Estimates, from a fitted model

Columns: ML-estimated volume per atom [Å³]; ML-estimated formation enthalpy [eV/atom]
EuGe5 = 21.3 -0.31
B6ClKNa2O10 = 12.24 -2.60
Ir5Sc2Si2Sn = 15.36 -0.91
Ta2Ti4Br10O = 25.1 -1.46
Lu7Pr2Pd2 = 27.2 -0.42
S2GaHf = 19.59 -1.30
Xe0.96Pr0.04 = 57.6 -0.63
Ba0.95Sr0.05TeO4 = 16.45 -2.05
CuO7Si2Sr2 = 13.82 -2.95
Cu2O15PrS2V3 = 12.82 -2.08
Br2Ca3GeO4 = 18.47 -2.77
LaMn2N2 = 13.48 -0.97
As2Li4NO7Sc = 11.74 -2.11
BrCoH4O3S (Pbca) = 12.07 -0.97
Cs2CuS4V (Fddd) = 29.3 -1.13
C8H24F6O2Tc = 8.86 -0.64
F3H6N = 8.19 -1.26
Co4CuO8Zn = 9.60 -1.30
Cs3O28P6TaYb6 = 14.77 -3.16
Cs2Nb = 53.4 0.27
BaCr3O8 = 14.26 -2.24
SmGa3 = 20.0 -0.58
Cl2Cu2O6Sr2Te = 16.46 -1.89
SrBa0.98Pb0.02V2O7 (P21/c) = 15.43 -2.91